Estimated by a model fitted to DFT

With surrogate HSE06 hybrid DFT, we obtain for C on N's site next to W on Ga's site in wurtzite GaN (space group P63mc) a binding energy (positive if bound) for Fermi level at the valence band maximum of 1.2 eV.